According to ML-r2SCAN+rVV10, BeHgTe5Se3 (P-42c) (remark: without LO-TO splitting) has a highest phonon wavenumber at q = 0 (without LO–TO splitting) of 503 cm-1.
According to ML-r2SCAN with HSE06 band edges, ScRu on AlGaAs2(110) (remark: this method failed a lab check) has an n-SBH of 0.74 eV.
According to ML-r2SCAN+rVV10, spinel-structured MgAl2O4(001) covered by Ag(001) (remark: this method failed a lab check) has an interface separation energy of 0.66 J/m2.
At the ML-r2SCAN level, Nb3Lu/amorphous HfO2 (remark: a learned potential made the glass) shows an unrelaxed W_sep of 3.52 J/m2.